Machine-learning estimates, not calculations

According to estimated r²SCAN+rVV10, P4/mmm FePt(101) on P-3m1 Ag2F(01-11) has a W_sep of 1.97 J/m^2.
According to estimated r²SCAN+rVV10, W(110) on LaOCl(001) (matlockite structure) (remark: this method failed a lab check: a work of adhesion's change between two substrates) has a W_sep of 0.65 J/m^2.
At the estimated r²SCAN+rVV10 level, CrB-type NiB(110) grown on orthorhombic CaAg(001) shows a W_sep of 2.66 J/m^2.
At the estimated r²SCAN+rVV10 level, rhombohedral KLaO2(10-14) grown on cubic ZrO2(111) shows a W_sep of 0.61 J/m^2.
According to estimated r²SCAN+rVV10, fcc Pb(111) grown on orthorhombic RuGa2(001) (remark: this method failed a lab check: work of separation) has a W_sep of 1.73 J/m^2.
At the estimated r²SCAN+rVV10 level, orthorhombic Pd3Te2(110) grown on AlB2-type YSi2(11-20) shows a W_sep of 2.14 J/m^2.
At the estimated r²SCAN+rVV10 level, cubic Laves phase HfMo2(100) grown on orthorhombic InPO4(011) (remark: this method failed a lab check: work of separation) shows a W_sep of 3.12 J/m^2.
According to estimated r²SCAN+rVV10, NaCl-type LaBi(100) grown on cubic CdTe(110) (remark: this method failed a lab check: work of separation) has a W_sep of 0.51 J/m^2.